Estimates from a network trained on simulations for materials that may not exist (not calculations):

ML-HSE06 gives SrMgZnAl2N4 [P2/m] an ε(0) of 15. ML-r2SCAN gives an amorphous SiO2/HfO2 stack with an oxide layer whose cations are 75% zirconium and 25% bismuth (remark: a learned potential made the glass; this method failed a lab check; the HfO2 is largely crystalline) a ΔVt of -0.28 V. ML-r2SCAN gives VO(PO4) [Pccm] a compression modulus of 52 GPa. an ML model of a dielectric-dependent hybrid with spin–orbit coupling predicts that KNbO3/Ba0.5Sr0.5TiO3 on NdInO3(001) (remark: this method failed a lab check) has an E_c(second layer) - E_c(first layer) of 0.5 eV. ML-r2SCAN predicts that RuB2 on BP(110) has an interface energy of 2.1 J m⁻². ML-r2SCAN predicts that Ca10(AsO4)6S [P-3] has a G of 39 GPa. ML-RPBE gives the (110) surface of Au4Ag2Mn3 [Cm, monoclinic] an energy of adsorption of OH (GGA-RPBE) of -0.2 eV. ML-r2SCAN+rVV10 with HSE06 band edges gives P63mc CdS(0001)A on Pnma YCuS2(100) an E_v(film) - E_v(substrate) of -0.6 eV. ML-r2SCAN+rVV10 gives orthorhombic NiGe(011) on a rhombohedral CaMgC2O6(10-14) substrate (remark: this method failed a lab check) an ideal work of separation (W_sep) of 0.5 J m⁻². ML-r2SCAN+rVV10 with HSE06 band edges predicts that the Sn_Se defect in VSe [P63/mmc, hexagonal] (remark: further charges may be stable) has a trap level E_t − E_v (0/-) of 1.2 eV. ML-r2SCAN gives Ga4MoMgAs2 [R-3m, rhombohedral] a compression modulus of 81 GPa. ML-HSE06 with spin–orbit coupling gives the InAsP (68.75% P)/InAlAs (93.75% In) interface on a (110) Ge substrate (remark: this method failed a lab check) an E_c(second layer) - E_c(first layer) of -0.2 eV. ML-HSE06 with spin–orbit coupling gives Al0.4375Ga0.5625As0.5P0.5/GaAs on GaAs(001) (remark: this method failed a lab check) an E_c(second layer) - E_c(first layer) of -0.1 eV. ML-r2SCAN on a learned potential's paths predicts that iron vacancy diffusion in Fe2Ge3 [P-4c2, tetragonal] (path: the easiest) has a migration energy barrier of 1.5 eV. an ML model of a dielectric-dependent hybrid with spin–orbit coupling gives BiInO3/PbHfO3 on SrHf0.25Sn0.75O3(001) (remark: this method failed a lab check) an E_c(second layer) - E_c(first layer) of 0.1 eV. ML-r2SCAN+U gives the (010) surface of Mo2NbScMgO8 [P-1, triclinic] (from the bulk band edges) an IP of 5.2 eV.